Estimated by a model fitted to DFT

A C substitutional on Si paired with a vanadium substitutional on Si in zincblende SiGe (chemically ordered alloy) was studied in ML-HSE06, where its binding energy (neutral pair from neutral constituents, positive = bound) equals 0.11 eV.
Within ML-HSE06, a complex of Y on the Ga sublattice and an extra Ga atom between lattice sites at nearest-neighbour separation in wurtzite GaN (space group P63mc) is found to have a binding energy in the neutral charge state of 0.36 eV.
Within ML-HSE06, a complex of a Br_O substitution and a Zn vacancy in wurtzite ZnO is found to have a Fermi-level-dependent binding energy at mid-gap of 2.22 eV.
Fe occupying one Ge site immediately neighbouring Zn at a site normally held by Ge in rutile GeO2 was studied in surrogate HSE06, where its binding energy with the Fermi level at the valence band's top equals 0.39 eV.
Nitrogen replacing a silicon atom beside boron in place of one carbon atom in 3C-SiC (space group F-43m) was studied in surrogate HSE06, where its binding energy of the pair in charge state +1 equals 1.61 eV.
One I atom in place of a host N atom next to Mo substituting for B in c-BN was studied in ML-predicted HSE06, where its complex binding energy with E_F at the conduction band's bottom equals 2.54 eV.
A Cu atom at an interstitial site beside Re replacing a Hf atom in Hf0.5Zr0.5O2 in hafnia's polar orthorhombic form, with Hf and Zr in alternate (001) planes was studied in surrogate HSE06, where its complex binding energy, Re_Hf(-1) + Cu_i(+1) → Re_Hf–Cu_i(0) equals 0.83 eV.
Within estimated HSE06, Te on O's site next to a vacancy of O in β-Ga2O3 is found to have a binding energy of the neutral pair of 0.64 eV.
Interstitial Cl next to interstitial K in diamond cubic Si (space group Fd-3m) was studied in ML-HSE06, where its binding energy of the 0 complex equals 0.57 eV.
A complex of substitutional gallium on the lanthanum sublattice and molybdenum replacing a lanthanum atom in hexagonal La2O3 was studied in ML-predicted HSE06, where its binding energy when E_F lies at mid-gap equals 0.31 eV.
The nearest-neighbour configuration of the Na interstitial and Sr on the Mo sublattice in bulk 2H-MoS2 was studied in ML-predicted HSE06, where its complex binding energy, Sr_Mo(-1) + Na_i(+1) → Sr_Mo–Na_i(0) equals 0.6 eV.
Within estimated HSE06, a single P atom replacing O and the H_i defect on neighbouring sites in monoclinic HfO2 is found to have an energy lowering upon pairing, P_O(+7) + H_i(+1) → P_O–H_i(+8) of -1.3 eV.